These calculated values have been blurred a little, so none is exact.

The approximate hybrid DFT (HSE06) shift of the band offsets (Al0.25Ga0.75N less GaN) for Fe_Al or Fe_Ga at the Al0.25Ga0.75N/GaN(0001) interface (areal density 2.85 × 10¹⁴ cm⁻²) is about 0.00 eV.
Note on B_Al or B_Ga at the Al0.25Ga0.75As/GaAs(001) interface (areal density 0.78 × 10¹⁴ cm⁻²): shift of the band offsets (Al0.25Ga0.75As less GaAs) with approximate DFT (r2SCAN) is about -0.02 eV.
In the case of interstitial O at the GaP/Si(001) interface (areal density 1.69 × 10¹⁴ cm⁻²), the shift of the band offsets (GaP less Si) from approximate hybrid DFT (HSE06) is about 0.06 eV.
In the approximate DFT (r2SCAN) description of O in an interfacial interstitial site of the Ge-on-Si(001) heterostructure (areal density 1.69 × 10¹⁴ cm⁻²) (remark: a nearly equal site gives another shift), the shift of the band offsets (Ge less Si) is 0.04 eV.
Within the approximate hybrid DFT (HSE06) approximation, the shift of the band offsets (In0.5Ga0.5As less InP) for Sc_Ga or Sc_In at the In0.5Ga0.5As/InP(001) interface (areal density 1.43 × 10¹⁴ cm⁻²) takes the value -0.03 eV.
For a system consisting of Sc_Al or Sc_Ga at the Al0.5Ga0.5As/GaAs(001) interface (areal density 1.56 × 10¹⁴ cm⁻²), the approximate DFT (r2SCAN) shift of the band offsets (Al0.5Ga0.5As less GaAs) is 0.01 eV.
